Within ML-r2SCAN+rVV10 with HSE06 band edges, 1L Bi2Te3 on a TaSe2 electrode (remark: this method failed a lab check) is found to have a Schottky barrier to the conduction band of 0.32 eV.
Within ML-r2SCAN+rVV10, amorphous Te38Sb10S52 (remark: a learned potential made the glass) is found to have a formation energy per atom of 0.04 eV/atom.
YGa6 on top of ZnO (0001) was studied in ML-r2SCAN with HSE06 band edges (remark: this method failed a lab check), where its Schottky barrier to the conduction band equals -0.51 eV.
Cs2SrAs2O7 (P-3m1) was studied in ML-r2SCAN, where its ΔH_f equals -2.04 eV/atom.
Within ML-r2SCAN+rVV10 with HSE06 band edges, TiAl(101) on BaWO4(101) (scheelite structure) is found to have a Schottky barrier to the conduction band of 1.33 eV.
Fm-3m Ir (111) on Cmcm YGe (010), coincidence cell 2 was studied in ML-r2SCAN+rVV10 (remark: this method failed a lab check), where its work of separation (WoS) equals 3.74 J/m^2.
1L GaSe on a Ni (111) electrode was studied in ML-r2SCAN+rVV10, where its unrelaxed work of separation W_sep equals 0.93 J/m^2.
Lithium substituting for zinc (LiZn) in HgZnSe2 (Pna2_1) was studied in ML-r2SCAN+rVV10 with HSE06 band edges (remark: further charges may be stable), where its acceptor ionization energy (0/-1) equals 0.03 eV.